Estimates from a network trained on simulations (not simulated directly).

an ML model of a dielectric-dependent hybrid + SOC run on KTa0.5Sb0.5O3–calcium hafnate heterointerface, coherently strained to (001)-oriented LaAl0.5Ga0.5O3 (remark: this method failed a lab check) finished: valence-band offset (KTa0.5Sb0.5O3 minus CaHfO3) = -0.45 eV